Machine-learning estimates, not calculations

We ran ML-estimated r2SCAN+rVV10 on a monoclinic Nb₂Se(001)/rhombohedral NiS(022̄1) junction and found that its work of separation W_sep is 1.25 J m-2.